At the ML-HSE06 + spin-orbit coupling level, Si0.09375Ge0.90625/Si0.9375Ge0.03125Sn0.03125 on In0.125Ga0.875As(110) (remark: this method failed a lab check) shows a VBM of the first layer relative to the second layer of 0.46 eV.

At the ML-r2SCAN with HSE06 band edges level, Ge vacancy in Li2ZnGeSe4 (I-4) (remark: further charges may be stable) shows a donor level (+/0) above Ev of 1.07 eV.

At the ML-HSE level, Na3Rb2IrO6 (C2/m) shows an estimated Eg of 0.74 eV.

At the ML-r²SCAN level, P and Si on each other's sites in CuGeSiP3 (Cc) (charge: 0) shows a total energy change on exchanging the positions of two nearby atoms of 1.42 eV.

According to ML-r²SCAN, the (3 1 0) face of Ta2Si (I4/mcm) has an E_surf of 2.84 J/m².

At the ML-r2SCAN+U level, Cu2Hg3O8 (P-1) shows a compression modulus of 54 GPa.

At the ML-r2SCAN+U+rVV10 level, ScOF (P4132) shows an electron band mass of 4.5 m₀.

According to ML-r2SCAN+rVV10, C2H8AgN2O4Re (P-1) has a hole effective mass of 4.9 m₀.